glassy HfO2-TiO2-Ta2O5 (42.7 mol% TiO2 and 12.4 mol% Ta2O5, balance HfO2); ML-r2SCAN+rVV10 (remark: a learned potential made the glass); ΔE_f: -3.40 eV per atom
amorphous Ga48Ta45Al7 oxide; ML-r2SCAN+rVV10 (remark: a learned potential made the glass); ΔE_f: -2.60 eV per atom
amorphous Se60Al25Na11La4 oxide; ML-r2SCAN+rVV10 (remark: a learned potential made the glass); ΔE_f: -1.75 eV per atom
glassy Se68Te22In10; ML-r2SCAN+rVV10 (remark: a learned potential made the glass); ΔE_f: -0.07 eV per atom
non-crystalline Ni65Ge35; ML-r2SCAN (remark: a learned potential made the glass); ΔE_f: -0.19 eV per atom
glassy ScON0.33; ML-r2SCAN+rVV10 (remark: a learned potential made the glass); ΔE_f: -3.24 eV per atom
amorphous Hf55Al25Ni20 oxynitride with 50% N; ML-r2SCAN+rVV10 (remark: a learned potential made the glass); ΔE_f: -2.33 eV per atom
amorphous Hf79Y12Ta9 oxide; ML-r2SCAN+rVV10 (remark: a learned potential made the glass); ΔE_f: -3.70 eV per atom
glassy Si65Ta22H9C4 (mass density 2.113 g cm⁻³); ML-r2SCAN+rVV10 (remark: a learned potential made the glass); ΔE_f: 0.13 eV per atom
non-crystalline Mo39W31Zr30; ML-r2SCAN (remark: a learned potential made the glass); ΔE_f: 0.27 eV per atom
glassy Ge41Sb31Se28; ML-r2SCAN+rVV10 (remark: a learned potential made the glass); ΔE_f: 0.02 eV per atom
glassy Ga2O3-GeO2-SiO2 (29.9 mol% Ga2O3 and 20.8 mol% SiO2, balance GeO2); ML-r2SCAN+rVV10 (remark: a learned potential made the glass); ΔE_f: -2.02 eV per atom
glassy SiO2-ZrO2-P2O5 (22.5 mol% ZrO2 and 7 mol% P2O5, balance SiO2); ML-r2SCAN+rVV10 (remark: a learned potential made the glass); ΔE_f: -3.00 eV per atom
non-crystalline Co68P32; ML-r2SCAN (remark: a learned potential made the glass); ΔE_f: -0.24 eV per atom
glassy SiO2-In2O3-WO3-Ga2O3 (32.5 mol% WO3, 20 mol% In2O3 and 5 mol% Ga2O3, balance SiO2); ML-r2SCAN+rVV10 (remark: a learned potential made the glass); ΔE_f: -2.32 eV per atom
a-ZrO1.15N0.567; ML-r2SCAN+rVV10 (remark: a learned potential made the glass); ΔE_f: -2.95 eV per atom